Cs3Rb2BaTe4S (Cmm2) | ML-r²SCAN and r²SCAN+rVV10 | electronic polarizability 61.3 Å³ per formula unit
BaK2HfS4 (I222) | ML-r²SCAN and r²SCAN+rVV10 | electronic polarizability 27.6 Å³ per formula unit
Y5Mo2O12 (C2/m) | ML-hybrid DFT (HSE06) | electronic polarizability 33.2 Å³ per formula unit
NbBi2Sb2F21 (P1) | ML-hybrid DFT (HSE06) | electronic polarizability 27.3 Å³ per formula unit
FrNH2 (I-4) | ML-DFT (r2SCAN) | electronic polarizability 7.3 Å³ per formula unit
HgZnAs4 (C2) | ML-DFT (r2SCAN) | electronic polarizability 25.7 Å³ per formula unit
La3InSe6 (Cmc2_1) | ML-DFT (r2SCAN) | electronic polarizability 47.2 Å³ per formula unit
AgSnSbSe3 (P2_1/m) | ML-hybrid DFT (HSE06) | electronic polarizability 30.8 Å³ per formula unit
lithium periodate (LiIO4) (I4_1/a) | ML-hybrid DFT (HSE06) | electronic polarizability 7.1 Å³ per formula unit
Ca2AcTaO6 (P2_1/c) | ML-r²SCAN+U and HSE06 | electronic polarizability 16.6 Å³ per formula unit
AgPbAsS3 (C2) | ML-hybrid DFT (HSE06) | electronic polarizability 24.2 Å³ per formula unit
MgTi2O4 (P2_1) | ML-hybrid DFT (HSE06) | electronic polarizability 9.5 Å³ per formula unit